Estimates, from a fitted model

Columns: ML-estimated band-gap energy [eV]; ML-estimated volume per atom V₀ [Å³]
K2HoTePO8: 4.46 14.4
BiAuSe3: 0.58 25
In2Te3PbO4: 1.73 21
Cu1.71Ni0.29O: 2.38 12.4
Al0.7In0.3N: 3.69 11.7
Na2MnSn3S8: 1.67 23
Mg0.97Ga1.386Al0.594O4: 5.92 9.9
Er3Mg0.5SiS6.95Se0.05: 2.71 20
Ba2SnTiO6: 3.26 13.4
MgSnAs2: 1.11 27
Cu0.5Ga1.8S2.2: 2.37 20
Ag2S0.8Se0.2O4 [Fddd]: 3.46 13.8
Ba5P8.1As0.9: 0.97 28
cubic Fe2.76Ga0.0644Al0.0056O4 [Fd-3m, #227]: 2.01 10.3
PbTe0.552O0.048Se0.35S0.05: 0.34 31
Cd2LiInSe4: 2.20 27
BeSiAs2: 1.70 18.7
BrOsSe: 1.05 23
KAg2BO3: 2.73 15.2
BrNdS0.98Te0.02: 2.92 28
Cs3Bi0.81Sb1.19Br9: 2.39 38
CdCl1.9Br0.1: 5.74 25
PdSe2S4Br2: 1.66 26
Ga0.8In0.2P: 2.24 21
Ba3Sb4S9: 2.02 28
K3NdAs2Se8: 1.69 30
KLaTe2O6: 3.79 17.5
Rb2In3AgSe6: 1.71 31
RbSiAsS5: 2.63 26
As1.99P0.01O3: 3.94 16.1
Tb2CdS4: 2.41 25
Ba3Ho2Nb0.16Ta3.84S16 [Pbcn]: 1.57 24